Bi1 O1 Pd1(010) [C2/m] / an ML model of the study of adsorption in HSE06 (starting from r2SCAN+rVV10's structures) / O adsorption energy (HSE06) 2.19 eV
Bi2 N1 Sc4(001) [I4/mmm] / an ML model of the study of adsorption in HSE06+D4 (starting from r2SCAN+rVV10's structures) / HSE06+D4 adsorption energy of hydrogen -0.06 eV
O6 Si1 Te1 Zn1(210) [P4₂nm] / an ML model of the study of adsorption in HSE06 (starting from r2SCAN's structures) / ΔE_ads(OH) at the HSE06 level 1.11 eV
Ca3 Ga1 Pd2(101) [Pnma] / ML-RPBE / nitrogen adsorption energy calculated with the RPBE functional -0.38 eV
As1 Pt3 Sr1(201) [P4/nmm] / an ML model of the study of adsorption in HSE06 (starting from r2SCAN's structures) / O adsorption energy (HSE06) 0.73 eV
Ag3 Co1 Hf1 Y1(010) [P1] / an ML model of the study of adsorption in HSE06+D4 (starting from r2SCAN's structures) / HSE06+D4 adsorption energy of hydrogen -0.84 eV
CeAl3Cu2 [P6/mmm], (10-10) surface / an ML model of the study of adsorption in HSE06+D4 (starting from r2SCAN's structures) / HSE06-D4 adsorption energy of CO -1.65 eV
Sc3 Te8 Zr1(010) [Cccm] / ML-RPBE / nitrogen adsorption energy calculated with the RPBE functional 1.02 eV